# Predictions of a model fitted to DFT for real and hypothetical materials (not first-principles results)

ThSi₂NiP₂Rh₄ in Cmmm, no. 65 by ML-r2SCAN => incompressibility 197 GPa
Y₈Sc₄V₄S₃O₂₁ in P-1, no. 2 by ML-r2SCAN+U => incompressibility 154 GPa
Hf₂GeO₆ in P2₁2₁2₁, no. 19 by ML-r2SCAN+U+rVV10 => incompressibility 207 GPa
AgCuFeCrO₄ in Pmm2, no. 25 by ML-r2SCAN+U => incompressibility 155 GPa